Predictions of a model fitted to DFT for real and hypothetical materials (not calculations)

P21/c MoO2(10-1) on P-6m2 WC(11-20), fit 3 by ML-r²SCAN+rVV10 (remark: this method failed a lab check) => separation work 3.2 J m-2
a-Al0.51Si0.34La0.15Ox by ML-DFT (r2SCAN) (remark: a learned potential made the glass) => ΔE_form -3.2 eV per atom